Surrogate-model predictions (not simulated directly).

Crystal  Symmetry  Case  Method  Formation energy E<sub>f</sub> [eV]
cubic Cu1 Ga3 Te5  P2<sub>1</sub>3, No. 198  neutral Te vacancy (V<sub>Te</sub>), Te-rich  ML-r2SCAN+rVV10  1.97
triclinic Bi2 Mo1 O5  P1, No. 1  neutral Mo vacancy (V<sub>Mo</sub>), Mo-rich  ML-r2SCAN meta-GGA  3.80
Ho2Pt3Si2  Cm  neutral Ho vacancy, Ho-rich  ML-r2SCAN meta-GGA  3.94
hexagonal Co1 Pt1 Y1  P-62m, No. 189  neutral Y vacancy (V<sub>Y</sub>), Y-rich  ML-r2SCAN meta-GGA  3.47
monoclinic Ba1 Ni1 O8 Pd3  P2<sub>1</sub>, No. 4  neutral O vacancy (V<sub>O</sub>), O-rich  ML-r2SCAN meta-GGA  1.47
trigonal N1 Y1 Zn1 Zr1  P-3m1, No. 164  neutral N vacancy (V<sub>N</sub>), N-rich  ML-r2SCAN meta-GGA  4.54
rhombohedral Ca1 Fe1 N3 Sr2  R3m, No. 160  neutral Fe vacancy (V<sub>Fe</sub>), Fe-rich  ML-r2SCAN meta-GGA  3.25
orthorhombic Cr2 Cu2 O7  Fdd2, No. 43  neutral O vacancy (V<sub>O</sub>), O-rich  ML-r2SCAN meta-GGA  2.25
tetragonal Ag1 Au2 Ga5 Mg2  P4/mbm, No. 127  neutral Ag vacancy (V<sub>Ag</sub>), Ag-rich  ML-r2SCAN meta-GGA  0.44
rhombohedral Se4 V3  R-3, No. 148  neutral Se vacancy (Vac<sub>Se</sub>), Se-rich  ML-r2SCAN meta-GGA  3.11
ZnSe  C2  neutral Zn vacancy, Zn-rich  ML-r2SCAN+rVV10  3.44
AlZr6N4  Cmcm  neutral N vacancy, N-rich  ML-r2SCAN meta-GGA  3.57
CdCuO2  C2/m  neutral O vacancy, O-rich  ML-r2SCAN meta-GGA  2.62
orthorhombic Mg5 S2 Se3  Cmc2<sub>1</sub>, No. 36  neutral S vacancy (V<sub>S</sub>), S-rich  ML-r2SCAN+rVV10  4.75
hexagonal Sc5 Sn4  P6<sub>3</sub>/mcm, No. 193  neutral Sn vacancy (V<sub>Sn</sub>), Sn-rich  ML-r2SCAN meta-GGA  2.07
Rb5LaBi4Te10  C2/m  neutral Te vacancy, Te-rich  ML-r2SCAN+rVV10  2.44